indium germanate in C2/m, (001)-oriented surface | ML-r²SCAN+rVV10 | valence band maximum below the vacuum level: 7.77 eV
Bi2AlRhO6 in Pmc21, (010) surface | ML-r2SCAN | valence band maximum below the vacuum level: 4.84 eV
C₁₆H₁₄N₈S₂ in P2₁/c, (011)-oriented surface | ML-r2SCAN | valence band maximum below the vacuum level: 5.69 eV
CaSr₂Sb₂ in Ibam, (010)-oriented surface | ML-r²SCAN+rVV10 | valence band maximum below the vacuum level: 3.53 eV
PbBa₃O₁₄ in Aem2, (100)-oriented surface | ML-r2SCAN | valence band maximum below the vacuum level: 5.03 eV
K3BrI2 in Immm, (010) surface | ML-r²SCAN+rVV10 | valence band maximum below the vacuum level: 5.93 eV
zinc sulfide in Cmmm, (100)-oriented surface | ML-r2SCAN | valence band maximum below the vacuum level: 6.03 eV
lanthanum oxide in Ia-3, (111)-oriented surface | ML-r²SCAN+rVV10 | valence band maximum below the vacuum level: 4.92 eV